Estimates for ideal, clean interfaces

Calculations on a film of Zn(0001) on rutile-structured TiO2(101) with ML-predicted r2SCAN+rVV10 (remark: this method failed a lab check: a work of adhesion's change between two substrates) yield a work of separation of 0.74 J/m².
Calculations on the Ni3P(110)/Ti2C(100) interface with ML-predicted r2SCAN+rVV10 yield a work of separation of 3.86 J/m².
Calculations on Immm LiC(101) on I4/mmm Sr2TiO4(001) with ML-predicted r2SCAN+rVV10 yield a work of separation of 1.11 J/m².
With ML-predicted r2SCAN+rVV10, we obtain for the Ir(100)/tetragonal GeO2(101) interface (remark: this method failed a lab check: work of separation) a work of separation of 2.28 J/m².